compound  space group  case  functional  remark  result
Dy2O  Pnnm  -  ML-r²SCAN  -  density of states at the Fermi level 0.514 per eV per atom
GePt2Y  P6_3/mmc  -  ML-r²SCAN  -  hyperbolic window width 0.000 eV
As2BaSr2  P-3m1  -  ML-r²SCAN+rVV10  -  TD derived from the average phonon frequency 204 K
Si2Te2H10C13O15  P-1  -  ML-r²SCAN+SOC  -  r2SCAN gap with SOC 2.63 eV
glassy La15Se85  -  -  ML-r²SCAN+rVV10  a learned potential made the glass  mean coordination number 3.0
CsO3Sb  P2_1  -  ML-r²SCAN+rVV10 shifted to the HSE06 gap  -  long-wavelength birefringence 0.032
AlBiMnO6Ti  P2_1  -  ML-r²SCAN+U  -  gap to the next-higher conduction band in the same spin channel 0.03 eV
Au6MgSb2Y  Pmm2  -  ML-r²SCAN  -  mean imaginary part of the interband dielectric function from 800 to 2500 nm 40.7
N2Te  C2  -  ML-r²SCAN+rVV10 and r²SCAN  -  e⁻ polaron binding energy 30 meV
Ba2Ni5  R-3m  -  ML-r²SCAN  -  unscreened Drude plasma frequency ħω_p 3.07 eV
Ba6F3P2Sb  C2/m  -  ML-r²SCAN+rVV10  -  cohesive energy with SOC 4.54 eV atom⁻¹
Br4CdRb2  I4/mmm  -  ML-r²SCAN+rVV10 shifted to the HSE06 gap  -  refractive index at 589 nm 1.79
CCsN6O2  P2_1/m  -  ML-r²SCAN  -  longitudinal elastic wave velocity (vl) 2.89 km/s
C6H9PO6  R3c  -  ML-r²SCAN+rVV10  -  universal anisotropy index (5G_V/GR + KV/KR − 6) 2.12
Sc6Co2P3Pt  Cmc21  -  ML-r²SCAN  -  reflectivity for light of wavelength 650 nm 47.3 %
sodalite-type Al6Ca4O12S  I-43m  temp. 300 K  ML-r²SCAN  -  thermal diffusivity due to phonons 2.44 mm²/s
Ba8Ge7Mg2N18W  P2_1/c  -  ML-HSE  -  linear birefringence 0.045
CsHNO2P  R-3  -  ML-r²SCAN shifted to the HSE06 gap  -  static refractive index n(0) 1.62
MnRuSi  P-62m  -  ML-r²SCAN  -  ρ0λ product 23.9 ×10⁻¹⁶ Ω m²
B3CrV  Cmcm  -  ML-r²SCAN  -  minimum plasma energy ħω_p 2.24 eV
B6CuIr  Fmm2  -  ML-r²SCAN  -  minimum plasma energy ħω_p 2.39 eV
Br6Cu4FMn  P3m1  -  ML-r²SCAN+U  -  Fermi-level spin polarization 98 %
AgTiO(PO4)  C2/c  at 300 K  ML-r²SCAN  -  frequency below which phonons contribute 90% of κL 517 cm⁻¹
Sc3Cu  Pnma  -  ML-r²SCAN  -  ρλ along the worst axis 78 ×10⁻¹⁶ Ω m²